Neural-network predictions for real and hypothetical materials:

compound & space group & method & result \\
\hline
Ba-Zn-Ca compound Ba3Zn2Ca3 & Immm & ML-r²SCAN & plasma frequency 2.45 eV \\
La-Al-Ga-Ag compound La3Al4Ga3Ag2 & P63/mmc & ML-r²SCAN & plasma frequency 2.85 eV \\
VAs2 & Fddd & ML-r²SCAN & plasma frequency 1.72 eV \\
TiPd9Bi2 & P4/mmm & ML-r²SCAN & plasma frequency 3.01 eV \\
Sc2Pd9Zn & P4/mmm & ML-r²SCAN & plasma frequency 4.04 eV \\
InAg6Ga5 & Cmmm & ML-r²SCAN & plasma frequency 7.66 eV \\
Y-Mg-Zn-Pd compound Y5Mg4Zn10Pd4 & C2/m & ML-r2SCAN, from the Fermi surface & mean plasma frequency 3.51 eV \\
Ba-Sr-Bi compound Ba3SrBi3 & R3c & ML-r2SCAN+rVV10, from the Fermi surface & mean plasma frequency 1.44 eV \\
Ca-Sn-Ga compound CaSn3Ga3 & P21/m & ML-r²SCAN & plasma frequency 4.46 eV \\
PPtMg & I-4m2 & ML-r²SCAN & plasma frequency 3.58 eV \\
TaGa4Sb4Pt3Au10 & C2/m & ML-r²SCAN & plasma frequency 4.07 eV \\
Ag-Au-Zn compound Ag2Au6Zn & P42/mnm & ML-r²SCAN & plasma frequency 7.12 eV \\
Mn-Fe-Ni-Ir compound Mn3Fe4Ni6Ir2 & P-6m2 & ML-r²SCAN & plasma frequency 3.39 eV \\
Mg-Pt-In compound Mg3Pt2In & Fd-3m & ML-r²SCAN & plasma frequency 4.05 eV \\
Y-Sc-Al compound Y3Sc7Al4 & C2/m & ML-r²SCAN & plasma frequency 1.54 eV \\
Zr2Sc3Mn5Co5Si10 & R3m & ML-r²SCAN & plasma frequency 1.35 eV \\